# Approximate values from a learned model for real and hypothetical materials

ML-r²SCAN run on CaGdPd2As2 (P63/mmc), (0001) surface finished: vacuum work function = 1.9 eV
ML-r2SCAN+rVV10 run on (101) Bi2CoLa5 surface (#55) finished: vacuum work function = 3.0 eV